# Surrogate-model predictions for possibly hypothetical materials (not calculations)

Compound, Space group, Method, Remark, Result
AgSO3, "P321, #150", ML-DFT (r2SCAN), without LO-TO splitting, maximum zone-center phonon frequency (no LO-TO splitting) 1253 cm⁻¹
AgPSe2, C2/c, ML-DFT (r2SCAN), -, estimated electronic band gap 1.1 eV